ZnRuO4 (P2/c, No. 13), diffusion of interstitial zinc, ion charge: 2, path: the easiest; ML-r²SCAN on a learned potential's paths; migration barrier: 0.49 eV
Ru2B3 on ZnO(000-1); ML-DFT-r2SCAN; specific interface energy γ_i: 0.33 J m⁻²
Pm-3m TiRu(100) on Ia-3 Sc2O3(110), fit 2; ML-r²SCAN+rVV10 with HSE06 band edges (remark: this method failed a lab check); Schottky barrier Φ_n: 1.37 eV
RhP2 (P21/c, No. 14); ML-DFT-r2SCAN; ε(0): 25.3
TiMn8BeGa6Co16 (P-6m2, No. 187); ML-DFT-r2SCAN; E_form: -0.19 eV/atom
amorphous Ge30Ag5Te34S31; ML-r²SCAN+rVV10 (remark: a learned potential made the glass); formation energy: -0.07 eV/atom
Sc4PtSnO(110) (Cmcm, No. 63); an ML model of the study of adsorption in HSE06+D4 (starting from r²SCAN's structures); hydrogen adsorption energy E_ads at the HSE06-D4 level: -1.00 eV
Zn3CdTe4 (P-4m2, No. 115); ML-r²SCAN+rVV10; ε(0): 10.4
CuAl/AlN(10-10) Schottky junction; ML-r²SCAN with HSE06 band edges (remark: this method failed a lab check); Schottky barrier Φ_n: 2.65 eV
C4H4Li2O6 (Cc, No. 9); ML-r²SCAN and r²SCAN+rVV10; ε(0): 4.19
non-crystalline silicon aluminum lithium boron oxide (Si0.56Al0.28Li0.08B0.08O1.7); ML-r²SCAN+rVV10 (remark: a learned potential made the glass); formation energy: -2.96 eV/atom
film of ZnS(110) [F-43m] on Au2O3(110) [Fdd2], coincidence cell 2; ML-r²SCAN+rVV10 (remark: this method failed a lab check); ideal work of separation: 1.98 J m⁻²
Cs2RbNa3F6 (C2/m, No. 12); ML-DFT-r2SCAN; conduction-band effective mass: 0.49 mₑ
Y3Ni/a-ZrO2 interface; ML-DFT-r2SCAN (remark: a learned potential made the glass); unrelaxed interfacial separation energy per unit area: 4.44 J m⁻²
film of Si2CN4(100) [Aea2] on LaInO3(100) [Pnma]; ML-r²SCAN+rVV10 (remark: this method failed a lab check); ideal work of separation: 2.02 J m⁻²
MgCsF5·2H2O (Imma, No. 74); ML-DFT-r2SCAN; modulus of rigidity (G): 16.6 GPa
Ga4GeC4 (P63mc), (21-30) surface, from the bulk band edges; ML-DFT-HSE06; ionisation energy: 4.78 eV
crystalline Mo3Y/a-ZrO2 interface; ML-DFT-r2SCAN (remark: a learned potential made the glass); unrelaxed interfacial separation energy per unit area: 3.91 J m⁻²
monolayer α-In2Se3 (tetrahedral In down) on NiAl(110); ML-r²SCAN+rVV10 with HSE06 band edges (remark: this method failed a lab check); Schottky barrier Φ_n: 0.56 eV
TbNi12B6 (Fmmm, No. 69); ML-DFT-r2SCAN; ω_p: 3.11 eV
Ca2HgWSe4 (I-42m), (001) surface, from the bulk band edges; ML-DFT-HSE06; ionisation energy: 5.46 eV
ZnSnAsP (I212121, No. 24), V(Zn)^{×}, Zn-rich; ML-r²SCAN+rVV10; energy of formation: 2.72 eV
Sr3Ca2 (R-3m), (11-20) surface; ML-DFT-r2SCAN; work function φ: 2.66 eV
LaMg(100) [Pm-3m] contact on CdO2H2(0001) [P-3m1]; ML-r²SCAN+rVV10 with HSE06 band edges (remark: this method failed a lab check); Schottky barrier Φ_n: 0.06 eV
Bi3InMo2Se12 (C2/c), (100) surface, from the bulk band edges; ML-DFT-HSE06; ionisation energy: 5.71 eV
Zr3Si2BiO11 (I-4m2); ML-DFT-r2SCAN; modulus of rigidity (G): 70 GPa
amorphous Sb30Si8Se62; ML-r²SCAN+rVV10 (remark: a learned potential made the glass); mass density: 4.74 g/cm³
Sc6Bi6As6PCS4 (P3m1, No. 156); ML-r²SCAN+rVV10; ω_p: 2.85 eV
non-crystalline Ge-Te-Se (42 at.% Te and 11 at.% Se, balance Ge); ML-r²SCAN with HSE06's shift (remark: a learned potential made the glass; this method failed a lab check); estimated Tauc band gap: 0.41 eV
PaScTc2(110) (Fm-3m, No. 225); ML-DFT-r2SCAN; surface energy per unit area: 1.65 J m⁻²
Li4Co5Ge3O16 (P2), (10-1) surface, from the bulk band edges; ML-r²SCAN+U; ionisation energy: 6.21 eV
amorphous Hf12In6Se60Te22; ML-r²SCAN+rVV10 (remark: a learned potential made the glass); formation energy: -0.41 eV/atom